Estimated by a model fitted to DFT

Within ML-estimated DFT-r2SCAN, Si diffusing interstitially in ZnS (zinc sulphide) (F-43m, No. 216) (zinc-blende, neutral) is found to have a migration barrier of 0.78 eV. Vanadium migration by the interstitial mechanism in AlN (P63mc) (wurtzite, charge +1) was studied in surrogate DFT-r2SCAN, where its migration barrier equals 2.37 eV. Within ML-predicted DFT-r2SCAN, Ta diffusing interstitially in Al2O3 (aluminum oxide) (C2/m, No. 12) (θ-phase, neutral) is found to have a migration barrier of 0.69 eV. Within surrogate DFT-HSE06, Pd migration by the interstitial mechanism in ZrO2 (P42/nmc) (tetragonal, charge +2) is found to have a migration barrier of 2.25 eV. Within ML-estimated DFT-r2SCAN, vacancy-assisted diffusion of substitutional Ti on Mg sites in MgO (magnesia) (Fm-3m, No. 225) (rock-salt, -2 charge state) is found to have a migration barrier of 2.48 eV. Within surrogate DFT-HSE06, Br diffusing interstitially in Cu2O (copper(I) oxide) (Pn-3m, No. 224) (cuprite, +3 charge state) is found to have a migration barrier of 0.91 eV. Within surrogate DFT-r2SCAN, vacancy-assisted diffusion of substitutional Cd on Y sites in Y2O3 (yttria) (Ia-3, No. 206) (bixbyite, -4 charge state) is found to have a migration barrier of 2.22 eV. I diffusing interstitially in InGaAs2 (P-4m2, No. 115) (ordered zinc-blende, -1 charge state) was studied in estimated DFT-r2SCAN, where its migration barrier equals 0.81 eV. La diffusing interstitially in GaSb (gallium antimonide) (F-43m, No. 216) (zinc-blende, +1 charge state) was studied in ML-estimated DFT-r2SCAN, where its migration barrier equals 1.39 eV. Within estimated DFT-HSE06, Ni diffusing interstitially in In2O3 (indium(III) oxide) (Ia-3, No. 206) (bixbyite, +1 charge state) is found to have a migration barrier of 0.63 eV. Within estimated DFT-HSE06, Cu diffusing interstitially in Sc2O3 (scandia) (Ia-3, No. 206) (bixbyite, +1 charge state) is found to have a migration barrier of 0.89 eV. Within surrogate DFT-r2SCAN, vacancy-assisted diffusion of substitutional Cl on As sites in AlAs (aluminum arsenide) (F-43m, No. 216) (zinc-blende, -1 charge state) is found to have a migration barrier of 2.76 eV. Nb migration by the vacancy mechanism in CaF2 (Fm-3m) (fluorite-type, on Ca's site, paired with a vacancy of Ca, charge -1) was studied in ML-estimated DFT-r2SCAN, where its migration barrier equals 2.59 eV. Within surrogate DFT-HSE06, Hf diffusing interstitially in Si3N4 (silicon nitride) (P6_3/m, No. 176) (β-phase, +1 charge state) is found to have a migration barrier of 0.98 eV. Vacancy-assisted diffusion of substitutional Bi on C sites in C (carbon) (Fd-3m, No. 227) (diamond-cubic, neutral) was studied in ML-estimated DFT-r2SCAN, where its migration barrier equals 10.53 eV. Vacancy-assisted diffusion of substitutional C on O sites in ZnO (zinc(II) oxide) (P6_3mc, No. 186) (wurtzite, -2 charge state) was studied in ML-DFT-HSE06, where its migration barrier equals 2.81 eV. Sn migration by the interstitial mechanism in YF3 (Pnma) (orthorhombic, charge +2) was studied in surrogate DFT-r2SCAN, where its migration barrier equals 1.38 eV. Within ML-DFT-r2SCAN, Ni migration by the interstitial mechanism in SrTiO3 (I4/mcm) (tetragonal, charge +3) is found to have a migration barrier of 1.95 eV. Vacancy-assisted diffusion of substitutional C on O sites in ZrSiO4 (zirconium orthosilicate) (I4_1/amd, No. 141) (zircon-type, -2 charge state) was studied in ML-estimated DFT-r2SCAN, where its migration barrier equals 3.91 eV. Fe diffusing interstitially in YOF (yttrium oxyfluoride) (R-3m, No. 166) (rhombohedral, neutral) was studied in ML-DFT-r2SCAN, where its migration barrier equals 1.86 eV. Nb diffusing interstitially in Ge (germanium) (Fd-3m, No. 227) (diamond-cubic, neutral) was studied in estimated DFT-r2SCAN, where its migration barrier equals 1.54 eV. C migration by the vacancy mechanism in InP (F-43m) (zinc-blende, on P's site, paired with a vacancy of P, charge +2) was studied in ML-predicted DFT-HSE06, where its migration barrier equals 2.28 eV. Within surrogate DFT-r2SCAN, S diffusing interstitially in SiO2 (silicon dioxide) (P3_221, No. 154) (α-quartz, +1 charge state) is found to have a migration barrier of 0.82 eV. Hf diffusing interstitially in ZnTe (zinc telluride) (F-43m, No. 216) (zinc-blende, +4 charge state) was studied in estimated DFT-r2SCAN, where its migration barrier equals 1.63 eV. Within ML-predicted DFT-HSE06, vanadium migration by the interstitial mechanism in SiC (F-43m) (3C, charge 0) is found to have a migration barrier of 2.49 eV. Vacancy-assisted diffusion of substitutional Sr on Ga sites in GaP (gallium(III) phosphide) (F-43m, No. 216) (zinc-blende, -4 charge state) was studied in ML-predicted DFT-HSE06, where its migration barrier equals 2.49 eV. Within ML-predicted DFT-HSE06, Br diffusing interstitially in SnO (stannous oxide) (P4/nmm, No. 129) (tetragonal, +1 charge state) is found to have a migration barrier of 0.56 eV. B migration by the interstitial mechanism in HfO2 (Pca21) (polar orthorhombic, charge +1) was studied in estimated DFT-r2SCAN, where its migration barrier equals 1.21 eV. Within surrogate DFT-r2SCAN, As migration by the interstitial mechanism in TiO2 (I41/amd) (anatase, charge +1) is found to have a migration barrier of 1.29 eV.